{"compound": "Y₃LaO₆", "space_group": "R3̄, No. 148", "method": "ML-DFT (r2SCAN)", "average electron effective mass [m_e]": 0.57}
{"compound": "BaZr₂O₅", "space_group": "Cmcm, No. 63", "method": "ML-DFT (r2SCAN)", "average electron effective mass [m_e]": 1.12}
{"compound": "Ca₂TeSe", "space_group": "R3̄m, No. 166", "method": "ML-r2SCAN+rVV10", "average electron effective mass [m_e]": 0.39}
{"compound": "TlNiCo₃O₈", "space_group": "C2/m, No. 12", "method": "ML-r2SCAN+U", "average electron effective mass [m_e]": 1.74}